formula; symmetry; method; refractive index at long wavelengths
GeTaF6; I4/mmm; ML-r2SCAN shifted to the HSE06 gap; 1.597
Li2TiOS2; Cmc21; ML-r2SCAN shifted to the HSE06 gap; 2.22
Na3InCl6; #5; ML-r2SCAN+rVV10 shifted to the HSE06 gap; 1.65
Li2GeOS2; #36; ML-r2SCAN shifted to the HSE06 gap; 1.99
mercuric chromate; #12; ML-r2SCAN shifted to the HSE06 gap; 2.19
CsRbBaS2O8; #166; ML-r2SCAN shifted to the HSE06 gap; 1.592
CsScO2; I-42d; ML-r2SCAN shifted to the HSE06 gap; 1.78
K16Zn16CdHg7Se32; #19; ML-r2SCAN+rVV10 shifted to the HSE06 gap; 2.38
RbRh(SO4)2; C2/m; ML-r2SCAN shifted to the HSE06 gap; 1.76
Zr4As2O13; #5; ML-r2SCAN shifted to the HSE06 gap; 1.99
Hg(OH)2; Pnma; ML-r2SCAN shifted to the HSE06 gap; 1.90
Cs4SbS3Br8N; #71; ML-r2SCAN+rVV10 shifted to the HSE06 gap; 1.98